Machine-learning estimates, not calculations

ML-estimated HSE06 run on wurtzite GaN in P63mc, no. 186, Re_Ga–Sn_Ga center (remark: shallow levels aren't counted) finished: transition level above valence band (+2/+1) = 2.1 eV
estimated HSE06 run on 4H-SiC in P63mc, S on C's site next to S on Si's site (remark: shallow levels aren't counted) finished: transition level above valence band (+4/+2) = 0.35 eV
ML-estimated HSE06 run on wurtzite AlN in P63mc, no. 186, Sc_Al–K_i center (remark: shallow levels aren't counted) finished: transition level above valence band (+1/-1) = 5.24 eV
ML-estimated HSE06 run on HfO2 in Pca21, no. 29, Sc_Hf–Mn_i center (remark: shallow levels aren't counted) finished: transition level above valence band (+2/+1) = 2.4 eV
ML-predicted HSE06 run on h-BN in P63/mmc, no. 194, Br_N–H_i center (remark: shallow levels aren't counted) finished: transition level above valence band (+1/-1) = 4.91 eV
surrogate HSE06 run on monoclinic ZrO2 in P21/c, no. 14, Ge_Zr–Mn_Zr center (remark: shallow levels aren't counted) finished: transition level above valence band (+3/+2) = 0.33 eV
estimated HSE06 run on theta-Al2O3, F_O–C_i center (remark: shallow levels aren't counted) finished: transition level above valence band (+4/+3) = 0.05 eV
surrogate HSE06 run on alpha-quartz SiO2 in P3221, Sn on Si's site next to Y on Si's site (remark: shallow levels aren't counted) finished: transition level above valence band (+1/0) = 1.07 eV
estimated HSE06 run on β-Ga2O3, Ta_Ga–N_i center (remark: shallow levels aren't counted) finished: transition level above valence band (+1/0) = 3.88 eV